Properties predicted by machine learning for known or invented materials (not simulated directly).

OsCaTa2 (#225), (110) surface; ML-r2SCAN meta-GGA; workfunction: 3.34 eV
WZrIn2O8 (#65); ML-r2SCAN meta-GGA; formation energy: -2.43 eV per atom
MnZnNi2Ge2 (P21/m); ML-r2SCAN meta-GGA; electrical resistivity at 300 K: 43.9 uOhm cm
non-crystalline Al23Si68N3H6 (2.414 g/cc); ML-r2SCAN+rVV10 (remark: a learned potential made the glass); modulus of elasticity in tension: 116 GPa
non-crystalline Ge9Si47S44; ML-r2SCAN+D3 (remark: a learned potential made the glass); formation energy: -0.35 eV per atom
Sr2KF5 (#143); ML-r2SCAN meta-GGA; bulk elastic modulus: 58 GPa
La(100) (Fm-3m)/V(111) (Im-3m) interface, coincidence cell 2; ML-r2SCAN+rVV10 (remark: this method failed a lab check); work of interfacial separation: 2.80 J/m2
AlBe4AsSe4 (#36), (100) surface; ML-r2SCAN meta-GGA; γ_surf: 0.48 J/m2
UAgSmO5 (#29); ML-r2SCAN, quasi-harmonic to first order; mean linear thermal expansion coefficient at 300 K from r2SCAN: 8.3 ×10⁻⁶ K⁻¹
Sc3CuO5 (#6); ML-HSE06 hybrid DFT; electronic part of the relative permittivity (εel): 4.25
Ni2CrP (Fm-3m), (100) surface; ML-RPBE; RPBE adsorption energy of CH3: 0.60 eV
Ni3Sc on amorphous SiO2; ML-r2SCAN meta-GGA (remark: a learned potential made the glass; this method failed a lab check); Φm,eff: 3.88 eV
Ir2Si(001) (Pnma)/BaSnO3(100) (Pm-3m) interface, coincidence cell 2; ML-r2SCAN+rVV10 (remark: this method failed a lab check); work of interfacial separation: 2.20 J/m2
KAlHfSiN4 (P21/m), at 300 K; ML-r2SCAN meta-GGA; lattice contribution to thermal conductivity in the isotopically pure limit: 16.6 W/(m·K)
Ti(0001)/KCl(110) (rock salt type) stack; ML-r2SCAN+rVV10 with HSE06 band edges; n-type Schottky barrier: 1.15 eV
TiHf7O16 (#1), Br_i defect; an ML model of the study of a defect (r2SCAN, against HSE06's band edges) (remark: further charges may be stable); defect formation energy E_f (EF at midgap, most favorable chemical potentials): 6.32 eV